Calculated results with some random noise added

approximate HSE06 predicts that Zn on Al's site next to a vacancy of O in α-Al2O3 (space group R-3c) has a (+/0) CTL below the CBM of 4.26 eV.

approximate HSE06 gives the Al–Ga complex (Al(Si)–Ga(Si)) in diamond cubic Si a binding energy (Al(Si)⁻ + Ga(Si)⁻ + h⁺ -> (Al(Si)–Ga(Si))⁻, energy released on pairing) of 0.08 eV.

approximate HSE06 gives the Si–Si complex (Si(Hf)–Si(Hf)) in monoclinic HfO2 a binding energy (neutral defects, energy released on pairing) of 0.66 eV.

approximate HSE06 gives B on Si's site next to C on Si's site in α-quartz SiO2 (space group P3221) a binding energy (B(Si)⁰ + C(Si)⁰ -> (B(Si)–C(Si))⁰, energy released on pairing) of 1.01 eV.